* Zr6RuIn2 in P-62m: ML-r²SCAN intraband plasma frequency 3.24 eV
* CsTlMo2H2I12 in Pc: ML-r2SCAN+U+rVV10 formation energy -0.42 eV per atom
* ordered FeGa0.5Al0.5 in P4/mmm, neutral vacancy on the iron sublattice, Fe-rich conditions: ML-r²SCAN formation energy 0.58 eV
* glassy Ti-Nb-O (cation ratio Ti:Nb = 87:13): ML-r²SCAN (remark: a learned potential made the glass) ε(0) 31.9
* Mg3TiAu2N2 in Pmmn: ML-r²SCAN formation energy -0.96 eV per atom
* Sr2Mg3F10 in C2/m: ML-HSE electronic contribution to the dielectric constant 2.06
* MgNiCu in I4/mmm: ML-r²SCAN formation energy -0.08 eV per atom
* Ge/Al0.875Ga0.125As0.5625P0.4375 on Si0.875Ge0.125(001): ML-HSE06 + spin-orbit coupling (remark: this method failed a lab check) Ec(Al0.875Ga0.125As0.5625P0.4375) - Ec(Ge) -0.29 eV